Estimates, from a fitted model

Columns: ML-estimated lattice thermal conductivity κ_L [W/(m K)]; ML-estimated mean atomic volume [Å^3]; ML-estimated formation enthalpy [eV per atom]
Eu0.96Fe4Ge11.34As0.6 = 2.58 16.37 -0.20
Tb0.02Dy1.98Se3 = 1.83 24.9 -2.10
Pt6 Si1 = 2.14 14.80 -0.26
HoMg2Bi2 = 3.71 29.0 -0.58
Cu0.01Bi1.4Sc0.6S3 = 1.08 23.9 -0.84
Al2 Eu5 Sb6 = 1.15 31.8 -0.99
Pt1 Ru1 Te6 = 3.01 25.9 -0.30
Bi1 Se3 Si1 = 1.28 26.8 -0.44
Ni1 Os1 Sn6 = 1.70 21.4 -0.14
Mo0.69W0.31S0.33Se1.67 = 21.0 19.90 -0.76
Ni1 P2 Sn1 = 7.5 17.18 -0.28
Au1 Sn3 = 1.49 24.5 -0.11
Fe2 Ho1 Li1 Si3 Zr1 = 6.6 15.50 -0.66
Nb0.688Ta0.172CoSb = 3.25 17.61 -0.35
As2 Sr2 Yb1 (P-3m1) = 1.95 29.3 -1.35
Al1 Au1 Nb1 = 6.7 16.50 -0.38